Surrogate-model predictions

formula; method; interface separation energy [J/m^2]
C2/m TaTe2 (20-1) with a P42/mnm IrO2 (110) overlayer; ML-r²SCAN+rVV10; 0.94